Estimates, from a fitted model

Columns: ML-estimated Vickers hardness [GPa]; ML-estimated shear modulus μ [GPa]; ML-estimated tensile modulus [GPa]
NaIr3 | 4.80, 98, 254
Pt0.99Au0.01 | 0.65, 64, 166
Ti0.46Zr0.54B2 | 23.5, 246, 545
MgTiW2C2 (space group P6_3/mmc) | 9.6, 131, 323
trisilver arsenide (Ag3As) (space group Pmm2) | 1.59, 22.4, 63
Pd2.96PbAu0.04 (space group Pm-3m) | 2.09, 49.2, 139
CaBe2 | 5.3, 42.3, 94
Y2SnS4 | 2.57, 29.4, 74
CuTe4Pd | 1.93, 22.9, 62
Co1.95Cr0.05FeGe | 6.0, 78, 201
F3I | 1.65, 8.9, 22.8
Ti0.36Al0.64N | 24.7, 149, 377
TiZn | 2.51, 52, 134
Sc2MnAl | 4.59, 45.6, 115
Sr3BaTe4 | 1.35, 21.0, 52
ScCo3 | 3.75, 49.6, 137
Ba2NdTaO6 | 6.4, 59, 154
HoH1.6O0.4 | 5.9, 57, 141
KCo3Cl7 | 1.28, 9.4, 24.7
B0.2Au0.8F3 | 2.08, 9.1, 23.3
HfNbTaCrVC5 | 25.1, 184, 437
RhPt2 | 0.82, 96, 247
Er3Si2 | 5.7, 56, 137
FeCoReIr | 4.94, 143, 364